Surrogate-model predictions

We ran estimated r2SCAN on Ti(i) in the +2 charge state in ZnSe in F-43m (zinc-blende) and found that its migration barrier is 1.24 eV.
We ran estimated r2SCAN on the +2 state of Mo atom at an interstitial site in CaF2 (fluorite-type) and found that its diffusion barrier is 2.14 eV.
When Fe interstitial with charge +1 in HfO2 in Pca21 (polar orthorhombic) is calculated with surrogate r2SCAN, the migration barrier is 2.21 eV.
When interstitial P diffusion in SiC in P63mc (4H, charge 0) is calculated with ML-estimated r2SCAN, the migration barrier is 1.49 eV.
When mobile interstitial Mn, q = +4 in InGaZnO4 (ordered crystalline) is calculated with surrogate r2SCAN, the migration barrier is 1.47 eV.
When mobile interstitial Bi, q = -1 in monoclinic ZrO2 is calculated with ML-predicted HSE06, the energy barrier for diffusion (excluding formation) is 1.75 eV.
When W_int, q = 0 in Si in Fd-3m (diamond-cubic) is calculated with estimated HSE06, the energy barrier for diffusion (excluding formation) is 2.24 eV.
We ran ML-r2SCAN on the Si_Co–V_Co complex in hcp Co and found that its diffusion barrier is 0.81 eV.
We ran estimated HSE06 on Zr migration by the interstitial mechanism in AlAs in F-43m (zinc-blende, charge +2) and found that its migration energy is 1.81 eV.
We ran surrogate r2SCAN on mobile interstitial Au in the +1 charge state in rhombohedral LiTaO3 and found that its activation energy for migration is 1.31 eV.
We ran ML-r2SCAN on interstitial Ni, q = +1 in GaN in P63mc (wurtzite) and found that its hopping barrier for long-range diffusion is 0.75 eV.
When vacancy-assisted Hf on Y sites (with V_Y) carrying total charge -2 in Y2O3 in Ia-3 (bixbyite) is calculated with surrogate r2SCAN, the migration barrier is 3.23 eV.
We ran ML-HSE06 on C on Zn moving with a neighbouring V_Zn [0] in ZnTe in F-43m (zinc-blende) and found that its activation energy for migration is 2.24 eV.
We ran ML-predicted r2SCAN on the Mn_N–V_N complex in TaN (WC-type) and found that its migration enthalpy is 4.74 eV.
When vacancy-assisted I on O sites (with V_O) [+3] in ZnO in P63mc (wurtzite) is calculated with estimated r2SCAN, the energy barrier for diffusion (excluding formation) is 1.88 eV.
We ran ML-predicted r2SCAN on Si-site Pd with an adjacent Si vacancy in fluorite-type CoSi2 and found that its hopping barrier for long-range diffusion is 1.86 eV.
We ran ML-predicted r²SCAN on diffusion of interstitial vanadium in GaAs (gallium monoarsenide) in F-43m (zinc-blende, 3+ charge state) and found that its migration barrier is 1.28 eV.
We ran ML-r2SCAN on the B_Cd–V_Cd complex [-1] in zinc-blende CdTe and found that its energy barrier for diffusion (excluding formation) is 1.79 eV.
We ran estimated r2SCAN on Mn interstitial with charge +3 in GeO2 (α-quartz) and found that its hopping barrier for long-range diffusion is 0.38 eV.
We ran surrogate r2SCAN on the interstitial Mo atom in the +1 charge state in InP (zinc-blende) and found that its migration energy is 1.1 eV.
We ran ML-estimated HSE06 on the Nb_C–V_C complex with charge -2 in C in Fd-3m (diamond-cubic) and found that its activation energy for migration is 7.81 eV.
When interstitial boron diffusion in YOF in R-3m (rhombohedral, charge +1) is calculated with estimated HSE06, the long-range migration barrier is 1.06 eV.
When the Sb_N-V_N pair in ZrN in Fm-3m (rock-salt) is calculated with ML-r2SCAN, the rate-limiting migration barrier is 4.06 eV.
We ran ML-HSE06 on Pd migration by the interstitial mechanism in La2O3 in P-3m1 (hexagonal, charge 0) and found that its hopping barrier for long-range diffusion is 0.71 eV.
We ran ML-estimated r2SCAN on W_i^+1 in bulk 2H-MoS2 and found that its rate-limiting migration barrier is 1.3 eV.
We ran ML-estimated r²SCAN on diffusion of interstitial vanadium in rutile O₂Sn (q=+2) and found that its migration barrier is 0.93 eV.
When diffusing Sb interstitials [-1] in garnet Y3Al5O12 is calculated with surrogate r2SCAN, the rate-limiting migration barrier is 0.73 eV.
When the +2 state of S on the O site paired with a O vacancy in zircon, ZrSiO4 is calculated with ML-estimated r2SCAN, the diffusion barrier is 2.39 eV.
We ran ML-estimated r2SCAN on S on the O site paired with a O vacancy [-2] in Sc2O3 in Ia-3 (bixbyite) and found that its migration energy is 3.35 eV.
When the As_O–V_O complex, q = -1 in Al2O3 (θ-phase) is calculated with ML-estimated HSE06, the activation energy for migration is 4.35 eV.
We ran surrogate r2SCAN on the +1 state of vacancy-mediated As_O (V_O partner) in TiO2 in P42/mnm (rutile) and found that its migration barrier is 1.78 eV.
When the S interstitial, q = +2 in β-Si3N4 is calculated with ML-estimated HSE06, the migration barrier is 0.67 eV.